Surrogate-model predictions

- wurtzite GaN in P63mc, La on Ga's site next to Nb on Ga's site: ML-predicted DFT-HSE06 binding energy (positive if they attract) (La_Ga(0) + Nb_Ga(+2) → La_Ga–Nb_Ga(+2)) 0.33 eV
- monoclinic ZrO2 in P21/c, Li on Zr's site next to P on O's site: ML-estimated DFT-HSE06 binding energy (positive if they attract) (Fermi level at mid-gap) 3.64 eV
- β-gallium sesquioxide in C2/m, defect pair of a N atom occupying an O lattice site and a Se atom occupying an O lattice site: ML-estimated DFT-HSE06 binding energy (positive if they attract) (Fermi level at the conduction band's bottom) 0.06 eV
- zinc-blende InP in F-43m, Al on In's site next to Mg on In's site: ML-estimated DFT-HSE06 binding energy (positive if they attract) (Fermi level at the valence band's top) -0.01 eV
- red copper oxide in Pn-3m, defect pair of a Be atom occupying a Cu lattice site and a H interstitial: ML-estimated DFT-HSE06 binding energy (positive if they attract) (between neutral defects) 1.14 eV
- molybdenite (moly disulfide) in P6_3/mmc, defect pair of a N atom occupying a S lattice site and a Sr atom occupying a Mo lattice site: surrogate DFT-HSE06 binding energy (positive if they attract) (between neutral defects) 0.94 eV
- 4H-carborundum in P6_3mc, defect pair of a Se atom occupying a Si lattice site and a C interstitial: surrogate DFT-HSE06 binding energy (positive if they attract) (Se_Si(0) + C_i(0) → Se_Si–C_i(0)) 2.89 eV
- α-quartz SiO2 in P3221, Te on O's site next to a vacancy of O: ML-predicted DFT-HSE06 binding energy (positive if they attract) (Te_O(-1) + v_O(0) → Te_O–v_O(-1)) 1.49 eV
- alpha-quartz germanium(IV) oxide in P3_121, defect pair of a K atom occupying a Ge lattice site and a P atom occupying a Ge lattice site: ML-predicted DFT-HSE06 binding energy (positive if they attract) (K_Ge(-1) + P_Ge(+1) → K_Ge–P_Ge(0)) 1.82 eV
- α-aluminum(III) oxide, defect pair of a Hf atom occupying an Al lattice site and a Lu atom occupying an Al lattice site: ML-estimated DFT-HSE06 binding energy (positive if they attract) (Hf_Al(-1) + Lu_Al(0) → Hf_Al–Lu_Al(-1)) 0.95 eV
- monoclinic HfO2 in P21/c, Mn on Hf's site next to interstitial F: ML-predicted DFT-HSE06 binding energy (positive if they attract) (Mn_Hf(0) + F_i(-1) → Mn_Hf–F_i(-1)) 0.46 eV
- HfSiO4 in I41/amd, Cd on Hf's site next to Na on Si's site: ML-estimated DFT-HSE06 binding energy (positive if they attract) (Cd_Hf(-1) + Na_Si(0) → Cd_Hf–Na_Si(-1)) 1.49 eV